Surrogate-model predictions

Crystal & Theory & Remark & Work of separation [J/m^2] \\
\hline
Cmcm Zr3AlN(001) on P63/mmc Ti2AlN(10-10) & ML-estimated r²SCAN+rVV10 & - & 2.2 \\
cubic LuPd(110)/cubic NiAl(110) interface & ML-estimated r²SCAN+rVV10 & - & 2.9 \\
fcc Al(110)/tetragonal CuInS$_{2}$(101) interface & ML-estimated r²SCAN+rVV10 & this method failed a lab check: work of separation & 1.1 \\
cubic TaC(100)/orthorhombic Ta$_{5}$B$_{6}$(010) interface & ML-estimated r²SCAN+rVV10 & - & 5.2 \\